Surrogate-model predictions for known or invented materials (not calculations):

Calculations on a substitutional N impurity at the O site (N_O) in Ca11Al14O32 (#5) with ML-r2SCAN with HSE06 band edges (remark: further charges may be stable) yield a transition level above valence band (0/-1) of 2.51 eV.

With ML-HSE06 hybrid DFT, we obtain for a missing Ni atom (V_Ni) in BaCa3Ni4S6O2 (#2) (remark: further charges may be stable) a transition level above valence band (0/-1) of 0.70 eV.

Calculations on Al on Si's site in SiB3 (Imma) with ML-HSE06 hybrid DFT (remark: further charges may be stable) yield a transition level above valence band (0/-1) of 1.06 eV.

With ML-r2SCAN+rVV10 with HSE06 band edges, we obtain for Al on Te's site in AgAlTe2 (I-42d) (remark: further charges may be stable) a transition level above valence band (0/-1) of 1.02 eV.